# Values estimated by a neural network for materials that may not exist

(001) MnV₂N₃ surface in Amm2 by ML-r2SCAN meta-GGA => work function 3.83 eV
Zn(0001) on CaO(001) (rock salt structure) by ML-r2SCAN+rVV10 with HSE06 band edges => electron barrier 2.61 eV
LaTe(100)/GaAs(110) by ML-r2SCAN+rVV10 with HSE06 band edges (remark: this method failed a lab check) => electron barrier 0.69 eV
Sr₀.₅Pb₀.₅HfO₃–BaSnO₃ heterointerface, (001) orientation, at the in-plane lattice constant of BaHf₀.₇₅Ge₀.₂₅O₃ by an ML model of a dielectric-dependent hybrid with spin–orbit coupling (remark: this method failed a lab check) => electron barrier from the first layer into the second -2.47 eV